Calculated results with some random noise added

crystal & space group & system & theory & remark & result \\
\hline
β-silicon nitride & - & vacancy on the silicon sublattice (VSi) & approximate HSE & v_Si can rearrange into a lower defect & (1-/2-) level relative to the valence band maximum 1.84 eV \\
bulk 2H-molybdenum(IV) sulfide & - & H$_{\mathrm{i}}$ diffusion, q=+1 & approximate r²SCAN & - & migration barrier in the (0 0 1) plane 0.39 eV \\
silicon (Si) & - & pair made of substitutional gold and substitutional boron (AuSi–BSi) & approximate HSE & - & binding energy of the complex (isolated defects minus complex) for Au$_{\mathrm{Si}}$′ + B$_{\mathrm{Si}}$′ -> (Au$_{\mathrm{Si}}$-B$_{\mathrm{Si}}$)′′ -0.96 eV \\
wurtzite GaN & P63mc & As on N's site next to In on Ga's site & approximate HSE & - & (1+/0) level relative to the valence band maximum 0.43 eV \\